| formula | symmetry | case | functional | constant-volume volumetric heat capacity ρc_v [MJ/(m³ K)] |
|---|---|---|---|---|
| In3HgBiTe4P | No. 19 | at 300 kelvin | ML-r2SCAN+rVV10 | 1.2 |
| NaCoTiO4 | Pmmn | at 300 K | ML-DFT (r2SCAN) | 2.8 |
| Y3As5O12 | No. 217 | at 300 kelvin | ML-DFT (r2SCAN) | 2.2 |
| Rb2ZrV6Si3O23 | No. 186 | at 300 kelvin | ML-DFT (r2SCAN) | 2.0 |
| Mg2GaPN4 | No. 82 | at 300 kelvin | ML-DFT (r2SCAN) | 2.5 |
| Sc5C3N | No. 186 | at 300 kelvin | ML-DFT (r2SCAN) | 2.4 |
| Zn3Cu8HgGe4Se16 | Pnn2 | at 300 K | ML-DFT (r2SCAN) | 1.8 |
| SrMo3Se8 (strontium molybdenum selenide) | No. 187 | at 300 kelvin | ML-r2SCAN+rVV10 | 1.6 |